{"formula": "HfO2(010) (Pbca) grown on Si2CN4(100)", "xc": "ML-r2SCAN+rVV10 with HSE06 band edges", "band offset VBM(HfO2) − VBM(Si2CN4) [eV]": -1.47}
{"formula": "Ge2MoN4", "sg": "P-6m2", "xc": "ML-DFT (r2SCAN)", "enthalpy of formation [eV atom⁻¹]": -0.33}